an ML model of a learned potential gives amorphous As94Y6 oxide a dens. of 3.62 g/cc. ML-r2SCAN+rVV10 predicts that Sr3SiGa [Cmcm] has a rigidity modulus of 18.9 GPa. ML-HSE06 predicts that O_N in Sn3O3N2 [Cm, #8] (remark: further charges may be stable) has a (1+/0) donor level above the valence band of 1.95 eV. ML-r2SCAN predicts that LaCa2P2B [P4/mmm] has a resistivity ρ at 300 K of 54 uOhm cm. ML-r2SCAN+rVV10 gives a Ba2SF2(103) slab [I4/mmm, #139] an ionization potential of 3.76 eV. ML-r2SCAN predicts that Al2Ga2Fe4Si2B [P-6m2, #187] has a ΔHf of -0.14 eV/atom. ML-LDA predicts that Sc4Al9Ag3Sn2 [R3, #146] has a bulk elastic modulus of 96 GPa. ML-r2SCAN gives TaPtGe [P21/m, #11] a bulk elastic modulus of 212 GPa. ML-r2SCAN predicts that TiB2 on BP(001) has an areal energy density of the interface of 2.52 J m-2. ML-HSE06 gives amorphous Si51Al34Mg15 oxide (remark: a learned potential made the glass) an estimated band gap Eg including band-tail states of 5.56 eV. ML-r2SCAN+rVV10 gives amorphous 33.3Ga2O3·30.7GeO2·28WO3·8ZnO (remark: a learned potential made the glass) a dens. of 5.06 g/cc. ML-r2SCAN+rVV10 gives ReO2F3 (rhenium dioxide trifluoride) [P21/c, #14] a hole mass of 17.9 mₑ. ML-r2SCAN predicts that amorphous Fe48Ta22Co21B9 (remark: a learned potential made the glass) has a formation energy relative to the pure elements of 0.06 eV/atom. ML-r2SCAN+rVV10 predicts that a film of YSi2(001) [I41/amd] on CsH(100) [Fm-3m] (remark: this method failed a lab check) has a W_sep of 0.43 J m-2. ML-r2SCAN+rVV10 predicts that C6H24B2MoP2 [C2/c, #15] has a rigidity modulus of 4.88 GPa. ML-r2SCAN+rVV10 gives amorphous 60ZnO·26SnO2·14MgO (remark: a learned potential made the glass) a formation energy relative to the pure elements of -1.80 eV/atom. ML-r2SCAN+rVV10 gives a BaMg2Zn2HgTe6(101) slab [I-42d, #122] (from the bulk band edges) an ionization potential of 5.38 eV. ML-r2SCAN predicts that a TbNi2B2C(105) slab [I4/mmm, #139] has a surface energy per unit area of 2.02 J m-2. ML-r2SCAN+rVV10 gives a CuNbCO5(011) slab [P-1, #2] an ionization potential of 5.99 eV. ML-r2SCAN+rVV10 gives a Mn3AsPo2(001) slab [I4/mmm, #139] a surface energy per unit area of 0.15 J m-2. ML-r2SCAN+rVV10 predicts that the single-layer MoSSe (S side down)/Zr(0001) interface has a work of separation without relaxation of 3.19 J m-2. ML-RPBE predicts that a Co3RuIr4(110) slab [P4/mmm, #123] has a RPBE-calculated adsorption energy E_ads for NH2 of -0.15 eV. ML-r2SCAN predicts that Pt3Ta on amorphous SiO2 (remark: a learned potential made the glass; this method failed a lab check) has an effective work function of 4.69 eV. ML-G0W0 with spin-orbit coupling gives KBaHfTaO6 [F-43m, #216] an estimated energy gap of 4.79 eV.